Estimates, from a fitted model

# ML-estimated polycrystalline Young's modulus [GPa]; ML-estimated highest phonon frequency [cm⁻¹]; ML-estimated total thermal conductivity [W/(m K)]; ML-estimated bulk modulus [gigapascals]
Gd2SrB2O7: 137 1251 2.50 127
Al0.96Ga0.04As: 104 381 32.6 74
Ag2S0.96Se0.04: 27.9 288 0.301 61
Sn4Ge3: 72 245 7.0 57
V2GaC: 279 677 31.2 191
YI0.2Cl0.8O: 68 579 3.52 46.5
HgSb3.8Bi0.2S8: 37.3 352 0.76 29.6
SrMn2C2: 143 744 7.2 99
LiPr2SbO6: 145 693 2.51 112
Mn3C2: 309 687 13.4 203
VRe [P6_3/mmc, no. 194]: 376 238 69 278
Hf6CoCd2: 141 216 13.0 110
SmS0.98O0.02: 95 219 14.1 58
Ti3Si0.38Ge0.62C2: 317 683 32.3 174
Ba0.92Ni4Sb7.8Sn4.2: 110 210 14.6 81
CoSiSb: 206 373 14.9 127
CdH4N2: 41.3 3233 4.25 30.8
Hf4TaC2.82B1.88 [Fm-3m, no. 225]: 412 769 35.9 234
ordered ZrSn0.5Si0.5: 174 379 22.8 121
Bi0.1Tl0.9: 18.1 89.7 17.1 33.9
Er0.96Dy0.04: 69 135 9.2 44.7
Nb3MnC [Pm-3m, no. 221]: 249 620 17.2 212
CoGeTe2Se: 48.1 300 1.56 37.2
Ti1.056Fe1.839Mo0.0262La0.0788: 179 358 8.7 162
Pr2Ni9Ge: 157 291 14.3 137
Al6Sn5: 76 291 6.2 56
ZrC0.2982N0.6958: 409 562 61 240
Ce4MgPd: 42.3 205 0.84 36.4
Nb0.73Pb0.27: 109 202 9.2 153
Ti1.4Ni2Sn1.6: 165 286 3.23 135
BaTi2S5: 72 440 0.90 51
K9Ge5H18O: 20.8 1759 1.06 13.5